At the ML-r²SCAN level, cubic MoSCl (space group F-43m, cubic) shows a predicted band gap of 1.1 eV. At the ML-r2SCAN+U level, rhombohedral MgNi<sub>3</sub>O<sub>4</sub> (space group R-3c, rhombohedral) shows a predicted band gap of 3.6 eV. At the ML-r²SCAN level, MnRh2Zn (space group P4/mmm) shows a predicted band gap of 0.0 eV. At the ML-r²SCAN level, hexagonal Ca<sub>8</sub>YSc<sub>7</sub>Au<sub>16</sub> (space group P6<sub>3</sub>/mmc, hexagonal) shows a predicted band gap of 0.0 eV.